Predictions of a model fitted to DFT for known or invented materials (not calculations).

When intermetallic FeHg4 in P-4m2 is calculated with ML-r²SCAN, the longitudinal sound speed is 2.44 km/s.

When BaMg2PtCu in P4/nmm is calculated with ML-r²SCAN, the log moment slope with log volume is 0.20.

We ran ML-r2SCAN+rVV10 and r2SCAN on SrCaCdSbAs in Cmc21 and found that its largest longitudinal e is 0.34 C/m².

When intermetallic TaTiMn2Ni12 in Aea2 is calculated with ML-r²SCAN, the volume is 11.4 Å³ per atom.